Estimated by a model fitted to DFT

| Crystal | Method | Remark | Work of separation [J/m²] |
|---|---|---|---|
| ScSe (100) (Fm-3m)/PtSi (011) (Pnma) interface | ML-estimated r²SCAN+rVV10 | - | 1.79 |
| Fm-3m Au(111) on P63/mmc CaIn2P2(0001) | ML-estimated r²SCAN+rVV10 | this method failed a lab check: work of separation | 2.27 |
| Ti$_{2}$Se (100) (Pnnm)/TaSi$_{2}$ (10-10) (P6$_{4}$22) interface | ML-estimated r²SCAN+rVV10 | - | 3.59 |
| Pa (101) (I4/mmm)/AgAlO$_{2}$ (11-20) (P6$_{3}$/mmc) interface | ML-estimated r²SCAN+rVV10 | this method failed a lab check: work of separation | 3.6 |